Estimates for ideal, clean interfaces

Within ML-predicted r2SCAN+rVV10, Sc(0001) on ZrO2-ended BaZrO3(001) (cubic perovskite structure) (remark: this method failed a lab check: a work of adhesion's change between two substrates) is found to have an interfacial work of separation of 1.83 J/m^2.

Im-3m Cr(111) on Pm-3m NbO(100) was studied in ML-predicted r2SCAN+rVV10, where its interfacial work of separation equals 3.62 J/m^2.

orthorhombic TiSi(210)/cubic BAs(110) was studied in ML-predicted r2SCAN+rVV10 (remark: this method failed a lab check: work of separation), where its interfacial work of separation equals 1.93 J/m^2.

Within ML-predicted r2SCAN+rVV10, B3 AlSb(110)/orthorhombic Rh₂S₃(010) is found to have an interfacial work of separation of 1.69 J/m^2.